Approximate values from a learned model for known or invented materials (not calculations):

[ML-r²SCAN] rhombohedral Sr3Bi(BO3)3 in R-3: phonon band centre = 444 cm⁻¹
[ML-r²SCAN] ZnThSe3 in Cmcm: phonon band centre = 127 cm⁻¹
[ML-r2SCAN+U] monoclinic Sr2LaSbO6 in P2_1: phonon band centre = 294 cm⁻¹
[ML-r²SCAN] monoclinic SrNdYPdO6 in P2_1/c: phonon band centre = 316 cm⁻¹
[ML-r²SCAN] cubic Ta3Al2C in P4_132: phonon band centre = 276 cm⁻¹
[ML-r2SCAN+U] orthorhombic Sc2Ge4O9 in P222: phonon band centre = 378 cm⁻¹
[ML-r2SCAN+U+rVV10] orthorhombic TlMnBr3 in Pnma: phonon band centre = 95 cm⁻¹
[ML-r2SCAN+rVV10] rhombohedral Ba8O4Se3S in R-3m: phonon band centre = 134 cm⁻¹
[ML-r²SCAN] Ga2(HAsO3)3 in P63/m: phonon band centre = 583 cm⁻¹
[ML-r²SCAN] orthorhombic Sm(OH)2Br in Pnma: phonon band centre = 728 cm⁻¹
[ML-r2SCAN+rVV10] orthorhombic Sb4MgTe7 in Pmn2_1: phonon band centre = 100 cm⁻¹
[ML-r²SCAN] Zn2Ga3CuSbHO11 in P21: phonon band centre = 452 cm⁻¹
[ML-r²SCAN] GaNbO4 in C2/m: phonon band centre = 386 cm⁻¹
[ML-r²SCAN] maslovite (BiPtTe): phonon band centre = 102 cm⁻¹
[ML-r²SCAN] tetragonal LaAl in I4/mmm: phonon band centre = 145 cm⁻¹
[ML-r2SCAN+rVV10] triclinic KTaSiO5 in P1: phonon band centre = 416 cm⁻¹
[ML-r²SCAN] Ba8Sr12Nb5Al5O40 in I-4m2: phonon band centre = 309 cm⁻¹
[ML-r²SCAN] orthorhombic FrZn2HP2O8 in Cmce: phonon band centre = 520 cm⁻¹
[ML-r2SCAN+U+rVV10] FePdCl6 in C2/c: phonon band centre = 185 cm⁻¹
[ML-r²SCAN] hexagonal CaPr4Si3Te13 in P6_3: phonon band centre = 129 cm⁻¹
[ML-r2SCAN+rVV10] rhombohedral CdI2 (cadmium(II) iodide) in R-3m: phonon band centre = 79 cm⁻¹
[ML-r²SCAN] triclinic Mg2(AsO4)(OH) in P-1: phonon band centre = 566 cm⁻¹
[ML-r²SCAN] orthorhombic Sc4C3 in Cmmm: phonon band centre = 347 cm⁻¹
[ML-r²SCAN] cubic La3Sb5O12 in I-43m: phonon band centre = 290 cm⁻¹
[ML-r²SCAN] monoclinic Sr2AlH7 in C2/c: phonon band centre = 741 cm⁻¹
[ML-r2SCAN+U] monoclinic NaPuF4 in P2_1/c: phonon band centre = 222 cm⁻¹
[ML-r2SCAN+rVV10] orthorhombic BaCaSb4 in Amm2: phonon band centre = 100 cm⁻¹
[ML-r²SCAN] monoclinic La2MgTaO6 in P2_1/c: phonon band centre = 305 cm⁻¹
[ML-r²SCAN] LiSmO2 in P21/c: phonon band centre = 330 cm⁻¹
[ML-r²SCAN] tetragonal NdSr2O4 in I4_1/a: phonon band centre = 235 cm⁻¹
[ML-r2SCAN+rVV10] CuSnAs2 in R3m: phonon band centre = 145 cm⁻¹
[ML-r²SCAN] tetragonal HfTi2Ni4Sb4 in I-42m: phonon band centre = 184 cm⁻¹